# Learned estimates of DFT results for possibly hypothetical materials

| Crystal | Symmetry | Method | Remark | Result |
|---|---|---|---|---|
| GaP/GaAs0.25P0.5Sb0.25 on Al0.5Ga0.5As(110) | - | ML-HSE06 + SOC | this method failed a lab check | valence band offset (GaP relative to GaAs₀.₂₅P₀.₅Sb₀.₂₅) -0.43 eV |
| Mn₁₅K₄Se₂₁ | C2/m, No. 12 | ML-DFT-r2SCAN | - | plasma frequency 1.17 eV |